Within ML-r2SCAN+rVV10, C6H14Mn2I2O10P2 (space group P21/c) is found to have a density ρ of 2.70 g/cm^3.
Ti2Ru3Sb2 (space group R3m, #160) was studied in ML-r2SCAN, where its maximum longitudinal piezoelectric stress coefficient equals 1.24 C/m2.
Ni(111) on WSi2(001) (molybdenum disilicide structure) was studied in ML-r2SCAN+rVV10, where its interface distance d_int equals 1.76 angstrom.
Sr4In4FeAs2P8 (space group P21) was studied in ML-r2SCAN + spin-orbit coupling, where its spin splitting ΔE_VB equals 0.41 meV.